- CaFe2(CO3)4 (R-3): ML-r²SCAN+U magnon bandwidth W 5.7 meV
- Li<sub>11</sub>H<sub>12</sub>GeO<sub>5</sub>P (P2<sub>1</sub>): ML-HSE06 estimated band gap including spin-orbit coupling 4.16 eV
- SrAg<sub>5</sub>Te<sub>4</sub> (I-43m): ML-r²SCAN+rVV10 elastic modulus (E) 31.6 GPa
- Ge<sub>6</sub>H<sub>18</sub>Cl<sub>2</sub>N<sub>2</sub>O<sub>2</sub>Zn (P2<sub>1</sub>): ML-r²SCAN+rVV10 gap to the next-higher conduction band 0.09 eV